Surrogate-model predictions

estimated r2SCAN+rVV10 predicts that an YSb(100)/TbHg(111) junction has an ideal work of separation (W_sep) of 1.52 J m-2.

estimated r2SCAN+rVV10 gives a cubic ZnS(110)/NaI(100) junction an ideal work of separation (W_sep) of 0.21 J m-2.

estimated r2SCAN+rVV10 gives a V3Si(110)/Nb2Se(001) junction an ideal work of separation (W_sep) of 2.93 J m-2.

estimated r2SCAN+rVV10 predicts that a MoB2(01-12)/GeSe(100) junction (remark: this method failed a lab check: work of separation) has an ideal work of separation (W_sep) of 1.57 J m-2.

estimated r2SCAN+rVV10 gives a GeSb2Te4(0001)/BaGeO3(001) junction an ideal work of separation (W_sep) of 0.28 J m-2.

estimated r2SCAN+rVV10 gives P42/mnm TaO2(100) on Pm-3m ScRh3(111) an ideal work of separation (W_sep) of 2.77 J m-2.

estimated r2SCAN+rVV10 predicts that a NiAs(10-11)/ScRh3(110) junction has an ideal work of separation (W_sep) of 3.54 J m-2.

estimated r2SCAN+rVV10 predicts that a CuS(0001)/Ru7B3(0001) junction has an ideal work of separation (W_sep) of 3.25 J m-2.

estimated r2SCAN+rVV10 gives a NbGa3(001)/RbLaO2(0001) junction (remark: this method failed a lab check: work of separation) an ideal work of separation (W_sep) of 0.39 J m-2.

estimated r2SCAN+rVV10 gives a HoMg(110)/Ba4As2O(101) junction (remark: this method failed a lab check: work of separation) an ideal work of separation (W_sep) of 1.03 J m-2.

estimated r2SCAN+rVV10 predicts that P4/mmm NbIr(100) on R-3m Sr2NBr(10-14) (remark: this method failed a lab check: work of separation) has an ideal work of separation (W_sep) of 2.05 J m-2.

estimated r2SCAN+rVV10 predicts that the interface between Cu(001) and baryte-type BaSO4(100) (remark: this method failed a lab check: a work of adhesion's change between two substrates) has a separation work of 0.59 J m-2.

estimated r2SCAN+rVV10 gives a Ta2N(10-10)/W5Si3(101) junction an ideal work of separation (W_sep) of 5.02 J m-2.

estimated r2SCAN+rVV10 predicts that CuZn(110) on CaCO3(10−14) (calcite structure) (remark: this method failed a lab check: a work of adhesion's change between two substrates) has a separation work of 0.57 J m-2.

estimated r2SCAN+rVV10 predicts that a RhSi(100)/FeRh(100) junction has an ideal work of separation (W_sep) of 3.85 J m-2.

estimated r2SCAN+rVV10 predicts that the interface between Co(0001) and CuAl2-type Ta2Si(112) (remark: this method has passed no lab check, and failed one on pairs that react) has a separation work of 4.44 J m-2.